Estimates, from a fitted model

# ML-estimated Debye temperature [K]
Gd0.44Sc0.56MnSi (Pnma, orthorhombic) = 414
YHf4P2 = 302
MnNi4P12 = 582
Bi0.9In0.1I3 = 106
ScRh2BC = 372
F = 157
Li0.3Ta0.5Nb0.5S2 = 297
CeAl3Co = 354